# Estimates from a network trained on simulations for materials that may not exist (not simulated directly)

* C26H36N2S2 (P-1, No. 2): ML-r²SCAN+rVV10 shifted to the HSE06 gap long-wavelength index of refraction 1.8
* calcium gold silicide Ca4Au3Si (Pmm2, No. 25): ML-r2SCAN intensity reflection coefficient at 550 nm 48 %
* HfAs2P2Rh6 (R-3m): ML-r2SCAN C11 307 GPa
* SnO2(101) (rutile structure) covered by Fe(110): ML-r²SCAN+rVV10 interfacial distance 1.4 Å